Per our discussion, BaSiSeO6 has an ML-estimated zero-frequency dielectric constant of 7.2.

Zn0.92Cu0.08Fe2O4 (No. 227) | ML-estimated unit-cell parameter a | 8.10 Å

Table 1. Selected properties of CGe2S. ML-estimated Debye θ: 229 kelvins

Recall that the ML-estimated lattice parameter of TiVInC (No. 164) is 0.2942 nm.

Room-temperature ML-estimated energy gap of FeTi2O2(AsO4)2: 2.34 eV

<!-- Cs3Ta5S14 ML-estimated room-temperature thermal conductivity: 0.15 W/(m K) -->

Furthermore, Fe0.67Ag0.33Yb2S4 exhibits an ML-estimated ion-clamped dielectric constant of 7.6.

ML-estimated static relative permittivity of BaZr0.85Hf0.15S3 at 300 K: 79